1L-α-In2Se3 (tetrahedral In down)/Al(111) by ML-r2SCAN+rVV10 with HSE06 band edges (remark: this method failed a lab check) => electron injection barrier 0.22 eV
trigonal In2GaP3 (P3m1) by ML-hybrid DFT (HSE06) => formation energy per atom -0.35 eV per atom
CsBeCl3 (R3m), (11-20) surface by ML-r2SCAN+rVV10 => surface energy 0.19 J/m^2
monoclinic Sn3Ca3Cs8CBr24 (Pm) by ML-r2SCAN and r2SCAN+rVV10 => total (electronic + ionic) dielectric constant 7.1